# Output of a DFT surrogate for materials that may not exist

When melt-quenched amorphous Ge23Te71Se6 is calculated with ML-r2SCAN+rVV10 (remark: a learned potential made the glass), the density is 5.34 g/cm³.
We ran ML-r2SCAN+rVV10 on melt-quenched amorphous 48MgO-42ZnO-10SiO2 (mol%) (remark: a learned potential made the glass) and found that its density is 3.97 g/cm³.